Machine-learning estimates, not calculations

With ML-HSE06, we obtain for Lu in place of one Hf atom next to a Mg atom occupying a Hf site in monoclinic HfO2 [P21/c] (remark: shallow levels aren't counted) a +2/+1 charge-state transition energy above the VBM of 0.17 eV.

With surrogate HSE06, we obtain for a complex of one Sn atom in place of a host Si atom and a vacancy on the C sublattice at nearest-neighbour separation in 4H-SiC a binding energy of the 0 complex of 1.66 eV.

Calculations on As_int with charge +3 in Al2O3 (corundum) with surrogate r2SCAN yield a migration energy of 2.97 eV.